Estimates, from a fitted model

For each compound: ML-estimated formation energy [eV/atom]; ML-estimated highest zone-centre phonon frequency [cm^-1]
FHgSeSr -2.14 271
B12Nb -0.19 1078
C2/c SrFe4O7 -1.99 773
Pt7Se4 -0.19 237
Cl2Cs11F29Sn3 -2.65 634
BeCu4 -0.03 415
I0.5Mo0.5B2 -0.31 959
Fd-3m Er2Mn2Se7 -1.24 237
MnNd2O3 -3.08 455
I2O7 -0.14 910
Br6Cs2Pb -1.37 191
CeIn -0.58 125
CrSc -0.01 244
LaMn2Pd11 -0.40 222
arsenic oxytrifluoride -1.97 1041
Se17P4 -0.07 447
Ir4Nd -0.40 231
C3Se4 0.47 1328
R-3m Ta6Co7 -0.23 333
Fe3HK3Mo3O14 -1.93 1261
P21/c Gd4C7 -0.33 1469
As4Ce3K3 -1.17 209
Mg4Te5Zn -0.96 279
Cs3KMo2O8 -2.24 908
Li2CaBi -0.70 313
I2O2S -0.69 1067
Rh2Y3 -0.73 191
TeO -0.81 530
HV2 -0.13 1036
CoH6Y2 -0.58 1620
Ni2Ir3O8 -0.97 693
PtSe -0.32 275